Predictions of a model fitted to DFT for materials that may not exist (not simulated directly):

[ML-hybrid DFT (HSE06)] Cd2 S1 Se2 Zn1 (#36), Sm replacing Zn (Sm_Zn) (remark: further charges may be stable; 4f levels left out): transition level above valence band (+1/0) = 2.0 eV
[ML-hybrid DFT (HSE06)] C₁₅H₁₃ClN₂O₂Mo (#2), Pd replacing O (Pd_O) (remark: further charges may be stable): transition level above valence band (+1/0) = 0.6 eV
[ML-r²SCAN+rVV10 with HSE06 band edges] Cd1 Cu2 S1 Sn1 Te3 (#8), Sb replacing Sn (Sb_Sn) (remark: further charges may be stable): transition level above valence band (+1/0) = 0.4 eV
[ML-hybrid DFT (HSE06)] Cd1 Ga2 S4 (#12), F replacing S (F_S) (remark: further charges may be stable): transition level above valence band (+1/0) = 2.1 eV